A fitted model's guesses for materials that may not exist (not calculations).

According to an ML model of the study of adsorption in HSE06 (starting from r2SCAN's structures), the (0 1 3) face of La8HfNi7Ag4 in Immm has an adsorption energy of OH by HSE06 of -2.09 eV.
At the ML model of the study of adsorption in HSE06 (starting from r2SCAN's structures) level, the (01-12) surface of Ni3VTe8 in R-3m shows an adsorption energy of Cl by HSE06 of -0.13 eV.
According to ML-RPBE, the (0 0 1) face of Au5Zn5Al in P-1 has an adsorption energy of C by RPBE of 4.15 eV.
According to ML-RPBE, the (0001) face of Ti35Re in P-6m2 has an adsorption energy of S by RPBE of -3.43 eV.
According to ML-r2SCAN meta-GGA, the (0 1 0) face of MgFeAl in Amm2 has an adsorption energy of C by r2SCAN of 2.04 eV.
At the ML-r2SCAN meta-GGA level, the (10-10) face of Pr2Pd12P7 in P-6 shows an adsorption energy of F by r2SCAN of -1.68 eV.
According to ML-r2SCAN meta-GGA, the (021) surface of ZrCu3 in Pmmn has an adsorption energy of H2O by r2SCAN of -1.03 eV.
At the ML-r2SCAN meta-GGA level, the (1 1 0) face of Pt2WSb in Fm-3m shows an adsorption energy of H by r2SCAN of -0.54 eV.
According to ML-r2SCAN meta-GGA, the (11-20) face of Sc3Rh4Ir in R-3m has an adsorption energy of H2O by r2SCAN of -0.98 eV.
At the ML-RPBE level, the (10-11) face of Fe3S8 in R-3 shows an adsorption energy of O by RPBE of 1.38 eV.
At the ML-RPBE level, the (1 1 0) face of NdRh3S4 in Pm-3n shows an adsorption energy of O by RPBE of 0.60 eV.
At the ML-r2SCAN meta-GGA level, the (10-12) face of Ti2Ga2N in P-3m1 shows an adsorption energy of Cl by r2SCAN of -2.05 eV.